{"compound": "Mn4SnAl5", "space_group": "P4/mmm", "method": "ML-r2SCAN", "cohesive energy of the solid [eV per atom]": 3.59}
{"compound": "Zr3Te(101)/hexagonal BN(0001)", "method": "ML-r2SCAN+rVV10", "minimum interfacial distance [Å]": 2.51}